| Crystal | Symmetry | Functional | T_D [K] |
|---|---|---|---|
| Al2(CN2)3 | R-3c | ML-DFT (r2SCAN) | 730 |
| Ca6Sn5N2 | Pmmn | ML-DFT (r2SCAN) | 304 |
| CeYCu2C2 | C2/m | ML-DFT (r2SCAN) | 325 |
| TaGa2PdCu2Al3 | Amm2 | ML-DFT (r2SCAN) | 384 |